Neural-network predictions for possibly hypothetical materials (not calculations).

According to ML-r²SCAN, Tc2O7 [P42nm] has a shear modulus of 10.5 GPa. According to ML-r²SCAN, ZnFe7Ni6 [P4/nmm] has a shear modulus of 74 GPa.